Surrogate-model predictions for real and hypothetical materials (not calculations):

Q: What does ML-r²SCAN give for Mg$_2$PCl (R$\bar{3}$m, #166)?
A: The E-modulus is 75 GPa.